Estimates, from a fitted model

# ML-estimated Debye temperature θ_D [K]; ML-estimated formation energy [eV/atom]; ML-estimated atomic volume Ω [Å³]
TbGa₄Pd, 295 -0.64 17.92
Ni$_{0.777}$TeFe$_{0.333}$, 223 -0.25 19.23
Bi$_{2}$OsZr$_{6}$, 257 -0.54 22.3
Fe$_{0.49}$Ni$_{0.51}$Sb$_{2}$S$_{4}$, 247 -0.36 21.3
Fe$_{3}$LaNi$_{3}$, 306 -0.13 14.82
La0.4Sm0.6Ir2Si2, 328 -1.0 16.80
Al$_{0.57}$Pt$_{3.43}$, 249 -0.38 14.77
CeCoGa$_{4}$LiMn, 308 -0.46 16.75
Al$_{8}$Co$_{4}$Ta, 537 -0.45 13.52
Tm2PdSn6, 225 -0.59 24.0
GeRu$_{2}$, 360 -0.12 13.87
Hf$_{2}$MnO$_{5}$, 415 -3.4 12.74
Pd2WIn, 242 -0.22 15.94
Ba2CuTe0.4W0.6O6, 347 -2.4 13.63
Ga$_{8}$Tb$_{2}$Yb, 275 -0.58 19.50
CeNb2FeAsP2, 362 -1.0 17.28